# A fitted model's guesses for materials that may not exist

* Pnma SrHfO3(010) on I4/mmm Ba2ZnN2(001): ML-r2SCAN+rVV10 minimum distance across the interface d_min 2.07 Å
* CuInO2 (01-12) covered by RbSmO2 (0001): ML-r2SCAN+rVV10 minimum distance across the interface d_min 3.13 Å
* InN (10-10) covered by PbI2 (0001) [4H polytype]: ML-r2SCAN+rVV10 minimum distance across the interface d_min 3.00 Å
* TiS2 (0001) covered by PtS (112): ML-r2SCAN+rVV10 minimum distance across the interface d_min 2.37 Å
* BaHBr (001) covered by LiBr (100): ML-r2SCAN+rVV10 minimum distance across the interface d_min 2.69 Å
* ZnSe (110) covered by Ge2ON2 (110): ML-r2SCAN+rVV10 minimum distance across the interface d_min 1.95 Å
* I41/amd YSi2(001) on I4/mmm Bi2O2S(112): ML-r2SCAN+rVV10 minimum distance across the interface d_min 1.69 Å
* Sb2S3 (100) covered by In (101): ML-r2SCAN+rVV10 minimum distance across the interface d_min 2.84 Å
* NaF (100) covered by NiGe (011): ML-r2SCAN+rVV10 minimum distance across the interface d_min 2.15 Å
* TaHf (100) (Fm-3m) covered by Cu (100): ML-r2SCAN+rVV10 minimum distance across the interface d_min 2.53 Å
* rhombohedral Al2O3 (0001) covered by Ti5Si4 (001), coincidence cell 2: ML-r2SCAN+rVV10 minimum distance across the interface d_min 2.07 Å
* SrIn2O4 (001) covered by ZnTe (110), coincidence cell 2: ML-r2SCAN+rVV10 minimum distance across the interface d_min 1.93 Å
* P-4m2 InGaAs2(100) [zincblende (110)] on R-3c Al2O3(0001): ML-r2SCAN+rVV10 minimum distance across the interface d_min 2.24 Å
* P42/m PdS(001) on Fd-3m Si(100): ML-r2SCAN+rVV10 minimum distance across the interface d_min 2.18 Å
* AgInTe2 (110) covered by Na (100), coincidence cell 3: ML-r2SCAN+rVV10 minimum distance across the interface d_min 2.94 Å
* NaErS2 (0001) covered by TaC (100): ML-r2SCAN+rVV10 minimum distance across the interface d_min 2.58 Å